Formula; Symmetry; Theory; Mean linear thermal expansion coefficient at room temperature from r2SCAN [×10⁻⁶ K⁻¹]
Pd5Al6; Immm; ML-r2SCAN, quasi-harmonic to first order; 12.2